crystal  method  remark  result
Ge0.7Ca0.3O1.7/4H-SiC heterojunction  ML-r2SCAN with hybrid band edges  a learned potential made the glass; this method failed a lab check  CBO (Ge0.7Ca0.3O1.7 relative to 4H-SiC) 0.05 eV
amorphous La0.5Ti0.5O1.5N0.17 on GaN  ML-r2SCAN with hybrid band edges  a learned potential made the glass; this method failed a lab check  CBO (La0.5Ti0.5O1.5N0.17 relative to GaN) 1.19 eV